Values estimated by a neural network:

| formula | symmetry | theory | elastic constant (C11) [GPa] |
|---|---|---|---|
| LaMoRhAs2 | I-4m2 | ML-DFT (r2SCAN) | 191 |
| Sc3Mg3Zn2Cu | P-62m | ML-DFT (r2SCAN) | 107 |